Estimated by a model fitted to DFT

1. cubic ZnTe(111)A/trigonal CaCd2As2(0001): ML-r²SCAN+rVV10 work of separation 0.3 J/m²
2. orthorhombic Ti6Ge5(011)/orthorhombic TiGe2(111): ML-r²SCAN+rVV10 work of separation 3.1 J/m²
3. cubic Yb(100)/cubic TiIr3(100): ML-r²SCAN+rVV10 work of separation 3.3 J/m²
4. cubic ZrRu(110)/cubic ScAs(100): ML-r²SCAN+rVV10 work of separation 2.4 J/m²
5. hexagonal MoTe2(0001)/tetragonal ZnF2(110): ML-r²SCAN+rVV10 work of separation 0.3 J/m²
6. hexagonal Tl(10-10)/rhombohedral ZnCO3(10-14): ML-r²SCAN+rVV10 (remark: this method failed a lab check: work of separation) work of separation 0.5 J/m²
7. tetragonal CuAlS2(110)/orthorhombic NdRhO3(100): ML-r²SCAN+rVV10 work of separation 1.7 J/m²
8. cubic BaMoO3(111)/cubic Ag(110): ML-r²SCAN+rVV10 work of separation 1.8 J/m²
9. Ti(0001) bonded to ZrC(001): ML-r²SCAN+rVV10 (remark: this method has passed no lab check, and failed one on pairs that react) work of separation 3.5 J/m²
10. tetragonal FePt(001)/cubic BP(110): ML-r²SCAN+rVV10 (remark: this method failed a lab check: work of separation) work of separation 4.3 J/m²
11. cubic ZrC(100)/hexagonal Nb2AlC(10-10): ML-r²SCAN+rVV10 work of separation 1.7 J/m²
12. Ag(111) on Re-ended ReB2(0001) (rhenium diboride structure): ML-r²SCAN+rVV10 (remark: this method has passed no lab check, and failed one on pairs that react) work of separation 3 J/m²
13. hexagonal AlTi4N3(0001)/monoclinic HfZrO4(001) [ferroelectric hafnia (100)]: ML-r²SCAN+rVV10 (remark: this method failed a lab check: work of separation) work of separation 3.3 J/m²
14. Al3Sc(111) bonded to OsB2(110): ML-r²SCAN+rVV10 (remark: this method has passed no lab check, and failed one on pairs that react) work of separation 3.3 J/m²
15. tetragonal TiAl3(001)/cubic NbO(100): ML-r²SCAN+rVV10 work of separation 3.7 J/m²
16. I4/m Hf5Te4(110) on P-3m1 Ni2In3(0001): ML-r²SCAN+rVV10 work of separation 1.1 J/m²
17. Fm-3m Co2MnSi(110) on R-3m KLuS2(10-14): ML-r²SCAN+rVV10 (remark: this method failed a lab check: work of separation) work of separation 0.9 J/m²
18. cubic Li3Sb(100)/monoclinic Zn2V2O7(110): ML-r²SCAN+rVV10 work of separation 1.3 J/m²
19. tetragonal Nb4O5(100)/cubic TiRu(100): ML-r²SCAN+rVV10 work of separation 4 J/m²
20. cubic HfB12(100)/tetragonal SnO(001): ML-r²SCAN+rVV10 (remark: this method failed a lab check: work of separation) work of separation 1.2 J/m²
21. Pnma MgB4(100) on Pbcn AlTaO4(010): ML-r²SCAN+rVV10 work of separation 1 J/m²
22. I4/mmm MoSi2(001) on Cmcm LaRh(010): ML-r²SCAN+rVV10 work of separation 2.6 J/m²
23. P-3m1 NiTe2(0001) on P63/mmc InSe(0001): ML-r²SCAN+rVV10 (remark: this method failed a lab check: work of separation) work of separation 0.3 J/m²
24. cubic Ir(111)/rhombohedral Y2C(0001): ML-r²SCAN+rVV10 work of separation 4.4 J/m²
25. tetragonal KrF2(101)/cubic Si(100): ML-r²SCAN+rVV10 work of separation 9.4 J/m²
26. hexagonal NbB2(10-11)/trigonal Sb2Te(0001): ML-r²SCAN+rVV10 work of separation 0.9 J/m²
27. Pb(111) on Hf-ended SrHfO3(101) (orthorhombic perovskite structure): ML-r²SCAN+rVV10 (remark: this method failed a lab check: a work of adhesion's change between two substrates) work of separation 0.6 J/m²
28. Pa-3 PdSb2(111) on P63mc BeO(0001)A: ML-r²SCAN+rVV10 (remark: this method failed a lab check: work of separation) work of separation 0.8 J/m²
29. cubic TaC(100)/cubic Gd2Ti2O7(100): ML-r²SCAN+rVV10 (remark: this method failed a lab check: work of separation) work of separation 1.4 J/m²
30. tetragonal Ti2N(110)/tetragonal Ta2Si(101): ML-r²SCAN+rVV10 work of separation 4.3 J/m²
31. Fm-3m Ca(110) on Fd-3m Lu2Ti2O7(110): ML-r²SCAN+rVV10 (remark: this method failed a lab check: work of separation) work of separation 1.5 J/m²
32. cubic InTe(111)/cubic ScN(100): ML-r²SCAN+rVV10 (remark: this method failed a lab check: work of separation) work of separation 0.6 J/m²